Approximate values: calculated results with some random noise added.

Approximate r²SCAN relative energy of the most stable configuration found at 5.35 Å separation (q = +2, closest pair set to zero) for the Zr–Zr complex (Zr_Y–Zr_Y) in C-type Y₂O₃: about -0.5 eV.
Result for vacancy-mediated Y diffusion on the Al sublattice in monoclinic Al2 O3 (C2/m, No. 12, θ-phase, q=-3), approximate HSE06 level, barrier to migration in the [0 1 0] direction: 3.1 eV.
Property: (0 0 1) in-plane migration barrier; system: vacancy-mediated F diffusion on the O sublattice in tetragonal O2 Zr1 (P4₂/nmc, No. 137, tetragonal, q=+3) (remark: The guest and the vacancy have formal charges of one sign, so they may repel, and be kept together only by the definition); approximate r²SCAN value: 1.14 eV.
The approximate r2SCAN+rVV10 with HSE06 band edges result for the valence band discontinuity ΔEv (positive if higher in La₂Si₂O₇) of a P2₁/c La₂Si₂O₇(011)/Pna2₁ ZnSiN₂(010) heterostructure is -0.88 eV.
Entry for B migration by the interstitial mechanism in YF3 (Pnma, orthorhombic, charge +3): approximate r²SCAN three-dimensional diffusion barrier (upper limit) = 1.64 eV.
For the vacancy–La complex (V_O–La_Zr) in monoclinic Hf1 O4 Zr1 (Pc, No. 7, an ordered alloy), approximate HSE06 gives the pairing energy (neutral defects, > 0 is attractive) as about 4.0 eV.
